The (111) surface of Ta2Cu7Au7O19 [Cm] (from the bulk band edges) was studied in ML-DFT-r2SCAN, where its ionization potential equals 5.68 eV.

Within ML-DFT-r2SCAN, the (100) facet of orthorhombic TaAsO<sub>5</sub> [Pnma] (from the bulk band edges) is found to have an ionization potential of 9.28 eV.

Within ML-DFT-HSE06, the (010) facet of monoclinic La<sub>2</sub>ScGaS<sub>6</sub> [P2<sub>1</sub>/c] (from the bulk band edges) is found to have an ionization potential of 6.61 eV.

Within ML-DFT-r2SCAN, the (110) facet of monoclinic BiYTl<sub>2</sub>O<sub>6</sub> [C2/c] (from the bulk band edges) is found to have an ionization potential of 5.62 eV.

The (100) facet of triclinic V<sub>2</sub>CdCu<sub>3</sub>Ag<sub>2</sub>O<sub>10</sub> [P-1] (from the bulk band edges) was studied in ML-DFT-HSE06, where its ionization potential equals 6.80 eV.

The (11-20) facet of rhombohedral Sr<sub>3</sub>TlAlO<sub>6</sub> [R3m] (from the bulk band edges) was studied in ML-DFT-r2SCAN, where its ionization potential equals 3.84 eV.

The (10-12) facet of trigonal HgZnNiF<sub>6</sub> [P-31c] (from the bulk band edges) was studied in ML-DFT-HSE06, where its ionization potential equals 8.96 eV.

The (010) facet of orthorhombic BiIn<sub>3</sub>Te<sub>6</sub> [Pnma] (from the bulk band edges) was studied in ML-DFT-HSE06, where its ionization potential equals 5.23 eV.

Within ML-DFT-r2SCAN, the (100) facet of monoclinic strontium tellurite [P2<sub>1</sub>/c] (from the bulk band edges) is found to have an ionization potential of 5.63 eV.

Within ML-r²SCAN+rVV10, the (0001) surface of KSmS2 [R-3m] (from the bulk band edges) (remark: 4f levels left out) is found to have an ionization potential of 2.33 eV.

The (010) facet of monoclinic Ca<sub>2</sub>Bi<sub>10</sub>O<sub>17</sub> [Cm] (from the bulk band edges) was studied in ML-DFT-r2SCAN, where its ionization potential equals 5.08 eV.

The (10-1) facet of monoclinic CrP<sub>3</sub>O<sub>11</sub> [C2/c] (from the bulk band edges) was studied in ML-DFT-HSE06, where its ionization potential equals 9.81 eV.

Within ML-r²SCAN+U, the (001) surface of NiMoO4 [Cmcm] (from the bulk band edges) is found to have an ionization potential of 7.31 eV.

Within ML-DFT-r2SCAN, the (111) facet of cubic CsBaBiTeO<sub>6</sub> [F-43m] (from the bulk band edges) is found to have an ionization potential of 3.77 eV.

The (001) surface of Be2Ge2AsP3 [C2] (from the bulk band edges) was studied in ML-DFT-r2SCAN, where its ionization potential equals 4.88 eV.

Within ML-DFT-HSE06, the (010) surface of TaNbTe4S4 [C2] (from the bulk band edges) is found to have an ionization potential of 5.11 eV.

The (011) surface of LaAlSiPb2O7 [P21] (from the bulk band edges) was studied in ML-DFT-HSE06, where its ionization potential equals 6.36 eV.

Within ML-r²SCAN+rVV10, the (100) facet of monoclinic PdSe<sub>2</sub>O<sub>5</sub> [C2/c] (from the bulk band edges) is found to have an ionization potential of 5.38 eV.

Within ML-DFT-r2SCAN, the (001) facet of orthorhombic iron(IV) fluoride [P2<sub>1</sub>2<sub>1</sub>2] (from the bulk band edges) is found to have an ionization potential of 10.32 eV.

Within ML-DFT-r2SCAN, the (013) facet of orthorhombic Ga<sub>4</sub>GeO<sub>7</sub> [Pmn2<sub>1</sub>] (from the bulk band edges) is found to have an ionization potential of 7.15 eV.

The (0001) facet of rhombohedral GeNi<sub>3</sub>Ti<sub>2</sub>O<sub>8</sub>(OH)<sub>2</sub> [R-3m] (from the bulk band edges) was studied in ML-r²SCAN+U, where its ionization potential equals 5.03 eV.

The (110) facet of monoclinic C<sub>8</sub>H<sub>10</sub>CaN<sub>2</sub>O<sub>7</sub> [C2/c] (from the bulk band edges) was studied in ML-r²SCAN+rVV10, where its ionization potential equals 6.29 eV.

The (010) facet of orthorhombic Fe<sub>4</sub>Te<sub>3</sub>Se [Cmm2] (from the bulk band edges) was studied in ML-DFT-HSE06, where its ionization potential equals 5.34 eV.

Within ML-DFT-r2SCAN, the (01-1) facet of triclinic IrAs<sub>3</sub>O<sub>9</sub> [P-1] (from the bulk band edges) is found to have an ionization potential of 6.83 eV.

The (110) surface of K2HgCl4 [Pna21] (from the bulk band edges) was studied in ML-r²SCAN+rVV10, where its ionization potential equals 6.60 eV.

The (101) surface of CaAl4O7 [Pnma] (from the bulk band edges) was studied in ML-DFT-r2SCAN, where its ionization potential equals 7.28 eV.

Within ML-DFT-HSE06, the (010) facet of triclinic RbTiBr<sub>3</sub> [P-1] (from the bulk band edges) is found to have an ionization potential of 4.35 eV.

The (101) facet of tetragonal HgZn<sub>4</sub>S<sub>5</sub> [I-4m2] (from the bulk band edges) was studied in ML-DFT-r2SCAN, where its ionization potential equals 6.13 eV.

The (001) facet of orthorhombic Ba<sub>3</sub>SnP<sub>4</sub> [Pnma] (from the bulk band edges) was studied in ML-r²SCAN+rVV10, where its ionization potential equals 2.71 eV.

The (118) facet of zircon-type ytterbium orthoarsenate (from the bulk band edges) was studied in ML-DFT-r2SCAN, where its ionization potential equals 7.63 eV.

The (11-2) facet of monoclinic BaCaGaF<sub>7</sub> [P2<sub>1</sub>/c] (from the bulk band edges) was studied in ML-DFT-r2SCAN, where its ionization potential equals 9.07 eV.

Within ML-r²SCAN+rVV10, the (100) facet of orthorhombic CsCdCuS<sub>2</sub> [Pmmn] (from the bulk band edges) is found to have an ionization potential of 4.11 eV.